Machine-learning estimates, not calculations

According to ML-predicted HSE06, the In_C–V_C complex, q = 0 in 3C-SiC has a migration barrier of 6.55 eV. At the surrogate r2SCAN level, interstitial Fe atoms [+2] in polar orthorhombic HfO2 shows a migration energy of 2.82 eV.